Predictions of a model fitted to DFT (not first-principles results).

When V5Cr4Ge10Mo6 (P4/mbm) is calculated with ML-r2SCAN meta-GGA, the sunlight absorbed by an opaque piece is 43.1 %.
We ran ML-r2SCAN meta-GGA on Mn2V3In3 (Pmmm, #47) and found that its sunlight absorbed by an opaque piece is 47.0 %.
When Y6BeSiNi3Au (P-42m, #111) is calculated with ML-r2SCAN meta-GGA, the sunlight absorbed by an opaque piece is 43.9 %.
We ran ML-r2SCAN meta-GGA on Sr2Pt4GaSb3 (P-4m2, #115) and found that its sunlight absorbed by an opaque piece is 41.8 %.
When LaSnAl4Si2 (R-3m) is calculated with ML-r2SCAN meta-GGA, the sunlight absorbed by an opaque piece is 44.8 %.
When SrMg4Ge2 (P42/mnm) is calculated with ML-r2SCAN meta-GGA, the sunlight absorbed by an opaque piece is 45.0 %.
When CaRh4In2Si (R-3m, #166) is calculated with ML-r2SCAN meta-GGA, the sunlight absorbed by an opaque piece is 45.7 %.
We ran ML-r2SCAN meta-GGA on Sn2ZrGe (P4/mmm, #123) and found that its sunlight absorbed by an opaque piece is 29.4 %.
We ran ML-r2SCAN meta-GGA on AgCdSb (C2/m, #12) and found that its sunlight absorbed by an opaque piece is 47.5 %.
We ran ML-r2SCAN meta-GGA on Sc6Ga2PN (Fm-3m, #225) and found that its sunlight absorbed by an opaque piece is 51.3 %.
When In2AgAl9 (P4/mmm, #123) is calculated with ML-r2SCAN meta-GGA, the sunlight absorbed by an opaque piece is 10.9 %.
When Yb4NSe (P2/m) is calculated with ML-r2SCAN+rVV10, the sunlight absorbed by an opaque piece is 62.8 %.